At the ML-r²SCAN with HSE06's shift level, a-Si30Ge21Te49 (remark: a learned potential made the glass; this method failed a lab check) shows an estimated Tauc gap of 0.8 eV.
At the ML-r²SCAN with HSE06's shift level, a-Si0.79Zr0.21O1.333N0.444 (remark: a learned potential made the glass; this method failed a lab check) shows an estimated Tauc gap of 4.3 eV.